Predictions of a model fitted to DFT for possibly hypothetical materials

We ran ML-r2SCAN+U, with HSE06's ε∞ on Sr$_{6}$La$_{4}$U$_{4}$CrO$_{24}$ [P2$_{1}$/c, monoclinic] and found that its static k value is 22.

We ran ML-r2SCAN+rVV10 on Sr(111) on Sr-ended SrSnO3(010) (orthorhombic perovskite structure) (remark: this method failed a lab check) and found that its work of separation (WoS) is 1.2 J/m².

We ran ML-r²SCAN on Ti3Ga on InP(001) and found that its interfacial energy γ is -0.5 J/m².

We ran ML-r2SCAN with HSE06 band edges on an In vacancy (V$_\text{In}$) in wolframite indium niobate (in the growth environment that most promotes this defect) (remark: further charges may be stable) and found that its defect formation energy E^f for a mid-gap Fermi level is 3.1 eV.

We ran ML-r2SCAN+rVV10 on the (102) surface of Ag2CdGeTe4 [I-42m] and found that its ionization potential (IP) is 5.3 eV.

We ran ML-r2SCAN+rVV10 with HSE06 band edges on a F$\bar{4}$3m ScNiSb(110)/Fddd BaAu$_{2}$P$_{4}$(001) stack and found that its E$_{v}$(ScNiSb) - E$_{v}$(BaAu$_{2}$P$_{4}$) is 0.5 eV.

We ran ML-r2SCAN with hybrid band edges, after melting in r2SCAN on the a-P$_{0.8}$Hf$_{0.2}$O$_{1.6}$/GaAs interface (remark: this method failed a lab check) and found that its electron barrier height is 3.9 eV.

When a Nb$_{3}$Au/CdS(000$\bar{1}$) stack is calculated with ML-r2SCAN with HSE06 band edges (remark: this method failed a lab check), the E$_{c}$ − E$_{F}$ at the interface is 0.5 eV.